Surrogate-model predictions

compound	theory	remark	result
tetragonal MoSi₂(101) covered by orthorhombic VB(001)	ML-predicted r2SCAN+rVV10	-	work of separation (WoS) 3.95 J/m^2
cubic PbSe(111) covered by hexagonal CaAgAs(0001)	ML-predicted r2SCAN+rVV10	-	work of separation (WoS) 0.95 J/m^2
Rh(001) on Ta3N5(011) (pseudobrookite structure)	ML-predicted r2SCAN+rVV10	this method failed its lab check	interfacial cleavage energy 2.57 J/m^2
trigonal CaZn₂P₂(0001) covered by tetragonal MnAl(001)	ML-predicted r2SCAN+rVV10	this method failed a lab check: work of separation	work of separation (WoS) 2.08 J/m^2
cubic NiAl(110) covered by rhombohedral Ni₃Se₂(01-12)	ML-predicted r2SCAN+rVV10	-	work of separation (WoS) 1.59 J/m^2
cubic Li₂AgSb(110) covered by cubic Ir(110)	ML-predicted r2SCAN+rVV10	this method failed a lab check: work of separation	work of separation (WoS) 3.17 J/m^2
hexagonal NbN(10-11) covered by monoclinic Ni₃Sn₄(100)	ML-predicted r2SCAN+rVV10	-	work of separation (WoS) 3.55 J/m^2
cubic Mo₃Ga(110) covered by 1T-PtTe₂(0001)	ML-predicted r2SCAN+rVV10	-	work of separation (WoS) 2.49 J/m^2